Estimates, from a fitted model

# ML-estimated bulk modulus [GPa]; ML-estimated shear modulus [gigapascals]
EuPd₃B₀.₄₅₁₂Si₀.₀₂₈₈ | 129, 41.3
Bi₂K₃Cl₉ | 16.4, 7.8
Cr₂MgRb₂H₄O₁₀ | 28.6, 16.8
InB₃O₆ | 119, 65
EuFe₃B₄O₁₂ | 165, 61
Pt₀.₂₅Pd₀.₇₅C | 176, 61
FeSbO₂I | 32.9, 18.1
InLa₂B₂ (No. 55) | 70, 44.6
EuCd3Ni2As4 | 66, 31.7
TiSiTe | 40.1, 40.4
Co₂Ba₃S₆ | 48.2, 22.9
Sr2TaIrO6 (C2/m) | 180, 66
Fe₀.₄₉SeZn₀.₅₁ | 53, 22.7
Au₁.₀₂Pd₀.₅₀₈Al₀.₅₀₈Sn₁.₉₆₄ | 89, 25.2
Hg₅KCl₁₁ | 17.2, 6.6
Sn4W | 79, 42.0
C₂CoMo | 293, 151
La₂SbN₂ (No. 139) | 64, 31.4
YN₆ (No. 221) | 48.0, 23.4
CuNi(CO3)2 | 104, 52
Bi₂Ga₂Al₂O₉ | 114, 63
Sr₄CsAs₃ | 27.1, 13.1
Li2TiWO6 | 116, 69
MoO₄Sn | 200, 89